Machine-learning estimates, not calculations

Fm-3m CaF2(110) on Fd-3m La2Zr2O7(110) by ML-predicted r2SCAN+rVV10 => work of separation per unit area 1.06 J/m²